Rough figures, taken from calculations and perturbed at random

sapphire (Al2O3), nearest-neighbour pair of substitutional Zn on the Al site and a single Ge atom replacing Al by approximate HSE06 -> binding energy for all-neutral constituents 5.46 eV
silicon, Sn on Si's site next to a vacancy of Si by approximate HSE06 (remark: at or just beyond a band edge in HSE06) -> +2/+1 charge-state transition energy above the VBM 0.43 eV